These calculated values have been blurred a little, so none is exact.

The approximate r²SCAN data give the 3D migration barrier for Zn hopping between interstitial positions in cuprite Cu2O (Pn-3m, charge state 0) as 1.06 eV.
If approximate r²SCAN is used for the complex formed by a Ge substitutional on Zr and a Mg substitutional on Zr (Ge_Zr–Mg_Zr) in monoclinic ZrO2 (P21/c) (remark: the host may rearrange around Ge_Zr–Mg_Zr(0)), the resulting charge-state transition level (0/2-) referenced to the VBM is about 0.82 eV.
We report the approximate HSE06 pairing energy (positive means attraction) for neutral pair from neutral constituents for Ge on Y's site next to Si on Y's site in cubic Y2O3 (Ia-3) as 3.24 eV.
According to approximate r²SCAN, the highest transition state energy for dopant hopping for migration of the S_P–V_P pair in zinc-blende InP (F-43m, charge state 0) equals 1.78 eV.
Modelling the complex formed by an Al substitutional on Ge and a Si substitutional on Ge (Al_Ge–Si_Ge) in tetragonal GeO2 with approximate PBE0, one finds that the pairing energy (positive means attraction) for (Al_Ge-Si_Ge)[0] from Al_Ge[0] + Si_Ge[0] is 0.21 eV.
Question: For the complex formed by a B substitutional on Si and a B substitutional on Si (B_Si–B_Si) in sinoite (Si2N2O), what is the charge-state transition level (-/2-) under the CBM in approximate HSE06? Answer: about 4.2 eV.
The approximate r²SCAN prediction for the charge-state transition level (2+/0) referenced to the VBM of the complex formed by a S substitutional on As and a S substitutional on As (S_As–S_As) in zinc-blende GaAs (F-43m) (remark: the host may rearrange around S_As–S_As(0)) is 0.7 eV.
[approximate HSE06] The pairing energy (positive means attraction) for neutral pair from neutral constituents for the complex formed by a P substitutional on Si and a P substitutional on Si (P_Si–P_Si) in alpha-quartz SiO2 (remark: the host may rearrange around P_Si–P_Si(0)) is 3.45 eV.
The highest transition state energy for dopant hopping for migration of the Sn_Zn–V_Zn pair in zinc-blende ZnSe (F-43m, charge state 0), according to approximate HSE06, is 1.28 eV.
